Source of all values: a machine-learned model estimating the named method's output, not calculations or measurements. Some random noise has been added.

ML-predicted r2SCAN puts the segregation energy for an interface between Cu and Si(111) containing a substitutional Ge atom (remark: an idealized interface) at -0.03 eV.
Checked the ML-predicted r2SCAN best-site segregation energy for the Ti2Ga3/Si(001) interface with the S_i defect (remark: an idealized interface) and got about -4.3 eV.
The ML-predicted r2SCAN prediction for the bulk-to-interface transfer energy (dopant energy at the best interface site minus that in the semiconductor) of an extra Hf atom between lattice sites at the buried interface of VIr-covered SiGe(001) (remark: an idealized interface) is -3.0 eV.
Q: What is the ML-predicted r2SCAN solute segregation energy (energy with the dopant at its preferred interface site less that with it in the semiconductor) for a substitutional C atom at the boundary between Ge(001) and a film of Zn (remark: an idealized interface)? A: -0.1 eV.
The segregation energy per atom (most stable interface position minus a position inside the semiconductor) for a substitutional Se atom at the SiGe(110) face beneath a layer of ZrGe2 (remark: an idealized interface), according to ML-predicted r2SCAN, is -2.1 eV.
